Rough figures, taken from calculations and perturbed at random

| Crystal | System | Method | Remark | Result |
|---|---|---|---|---|
| m-HfO2 | 1NN complex of C substituting for O with W on the Hf sublattice | approximate HSE06 | C_O–W_Hf(+5) has rearranged away from the named sites; the host may rearrange around C_O–W_Hf(+4); C_O–W_Hf can rearrange into a lower defect | transition level above valence band (+5/+4) 2.52 eV |
| α-Al2O3 | Ga on Al's site next to Ge on Al's site | approximate HSE06 | - | transition level above valence band (+1/-1) 5.02 eV |